Approximate values from a learned model (not calculations)

Task: estimate the ML-r2SCAN with HSE06 band edges result for vanadium incorporated on the Sc sublattice in double perovskite ScCa₂SbO₆ (remark: further charges may be stable).
Answer: (0/-1) thermodynamic transition level above the valence band edge 4.41 eV

Task: estimate the ML-DD-RSH-CAM result for O vacancy in Ba2SrTi3B6O18 [Cc] (remark: further charges may be stable).
Answer: (0/-1) thermodynamic transition level above the valence band edge 5.63 eV

Q: What does ML-DFT-HSE06 give for Nᵢ in Ga₂MgN₂ [P3m1] (remark: further charges may be stable)?
A: The (0/-1) thermodynamic transition level above the valence band edge is 1.11 eV.

Task: estimate the ML-r2SCAN with HSE06 band edges result for interstitial O in Ra4Lu4Ag2O11 [I-4] (remark: further charges may be stable).
Answer: (0/-1) thermodynamic transition level above the valence band edge 1.17 eV

Q: What does ML-r2SCAN+rVV10 with HSE06 band edges give for Tm_Mo in moly disulfide (MoS₂) [P6₃/mmc] (remark: further charges may be stable; 4f levels left out)?
A: The (0/-1) thermodynamic transition level above the valence band edge is 0.18 eV.

Task: estimate the ML-r2SCAN with HSE06 band edges result for vanadium incorporated on the Si sublattice in ZnCu₂SiTe₂S₂ [C2] (remark: further charges may be stable).
Answer: (0/-1) thermodynamic transition level above the valence band edge 0.76 eV

Q: What does ML-DD-RSH-CAM give for Cu_Al in AlMg₂CuSe₄ [I4̄2m] (remark: further charges may be stable)?
A: The (0/-1) thermodynamic transition level above the valence band edge is 1.62 eV.

Q: What does ML-r2SCAN with HSE06 band edges give for V_O in Be₂Zn₃O₅ [P3] (remark: further charges may be stable)?
A: The (0/-1) thermodynamic transition level above the valence band edge is 4.14 eV.